Estimated by a model fitted to DFT

When Y on the Hf site paired with S on the O site in monoclinic hafnium(IV) oxide is calculated with ML-estimated HSE06 (remark: shallow levels aren't counted), the transition level above valence band (-1/-2) is 5.67 eV.